# Approximate values from a learned model (not simulated directly)

interface of AlAs with InGaP (In content 56.25%), coherently strained to (001)-oriented InP; ML-HSE06 + spin-orbit coupling; predicted second layer's gap 1.36 eV
interface of In0.9375Al0.0625As0.6875Sb0.3125 with Al0.5625Ga0.4375As0.125Sb0.875, coherently strained to (110)-oriented GaSb; ML-HSE06 + spin-orbit coupling; predicted second layer's gap 1.23 eV
ZnSe0.6875Te0.3125/Hg0.5Zn0.5Se0.3125Te0.6875 on InP(001); ML-HSE06 + spin-orbit coupling; predicted second layer's gap 0.557 eV
interface of InGaAs (In content 93.75%) with In0.3125Al0.1875Ga0.5As0.75Sb0.25, coherently strained to (110)-oriented GaSb; ML-HSE06 + spin-orbit coupling; predicted second layer's gap 0.358 eV
MgS0.875Se0.125/Zn0.25Cd0.1875Mg0.5625S on InP(001); ML-HSE06 + spin-orbit coupling; predicted second layer's gap 3.16 eV
interface of InAlAs (In content 37.5%) with ZnSTe (Te content 68.75%), coherently strained to (110)-oriented InP; ML-HSE06 + spin-orbit coupling; predicted second layer's gap 1.77 eV
interface of InAs with In0.9375Ga0.0625As0.0625Sb0.9375, coherently strained to (110)-oriented GaSb; ML-HSE06 + spin-orbit coupling; predicted second layer's gap 0.114 eV
interface of In0.4375Al0.5625As0.375Sb0.625 with In0.1875Al0.8125As0.75Sb0.25, coherently strained to (001)-oriented In0.625Al0.375As; ML-HSE06 + spin-orbit coupling; predicted second layer's gap 1.60 eV
interface of In0.1875Al0.375Ga0.4375As with AlGaAs (Al content 12.5%), coherently strained to (001)-oriented InP; ML-HSE06 + spin-orbit coupling; predicted second layer's gap 0.81 eV
interface of InGaAs (In content 68.75%) with Al0.5Ga0.5As0.5Sb0.5, coherently strained to (001)-oriented InP; ML-HSE06 + spin-orbit coupling; predicted second layer's gap 1.43 eV
interface of InP with InGaAs (In content 62.5%), coherently strained to (001)-oriented InAs0.4375Sb0.5625; ML-HSE06 + spin-orbit coupling; predicted second layer's gap 0.129 eV
interface of In0.125Al0.8125Ga0.0625As with SiGe (Ge content 43.75%), coherently strained to (001)-oriented Ge; ML-HSE06 + spin-orbit coupling; predicted second layer's gap 0.71 eV